Surrogate-model predictions for possibly hypothetical materials (not calculations):

According to ML-HSE06 + SOC, the Si1−xGex (x = 0.53125)–Si1−xGex (x = 0.40625) heterointerface, strained to Si0.93Ge0.07 (110) (remark: this method failed a lab check) has an electron barrier from the first layer into the second of -0.03 eV.